Estimates, from a fitted model

For each compound: ML-estimated elastic constant C11 [GPa]; ML-estimated bulk modulus [GPa]; ML-estimated Youngs modulus [GPa]
BaSeCl₆ | 25.5 18.6 21.7
MgP₂ | 76 51 68
PBi | 107 43.8 59
Y₂V₂Ge₄TeSe₁₁ | 79 41.4 48.6
Tb₂Ti₂Se₇ | 117 70 84
cubic Eu₀.₉₆Ca₀.₀₄ (Im3̄m, No. 229) | 19.8 11.9 19.0
Tm4NiO | 131 84 101
GaP₀.₂₅N₀.₇₅O₄ | 59 33.4 41.6